Estimates, from a fitted model

ML-estimated bandgap [eV]:
K3GaAs1.3Sb0.7S8 | 2.3
CaTa2Co2Se9 | 0.71
Cu0.26Ag0.74I | 2.8
CsNbN1.5P0.5 | 1.6
CaZr0.98Fe0.02O3 | 4.7
Ga0.68In0.32As0.29P0.71 | 1.9
TeOCl4 | 2.7
Gd3Si1.88Ge0.12S8Br | 3.0
AlS9SbY4 | 2.1
Ho0.15In1.85O3 | 3.7
Ba6Ga2GeSe11 | 2.1
Cu0.508Na0.127Al0.62Ge0.375S2 | 2.7
Pb0.86Ag0.14Se | 0.39
cubic Ho2Pd2O7 (Fd-3m) | 1.5
In0.17Ga1.83HgSe4 | 1.9
Sr2As2Se5 | 1.5
KScTe2O6 | 4.1
monoclinic CaMoO3F2 (P2_1/m) | 4.3
Rb6GdW3I21 | 1.1
KLaS3Zn | 3.4
CuAu0.2Al0.8Cl4 | 3.5
As4S0.3Te2.7 | 0.79
SrTa2As2O11 | 3.8
DyAs4HO12 | 4.8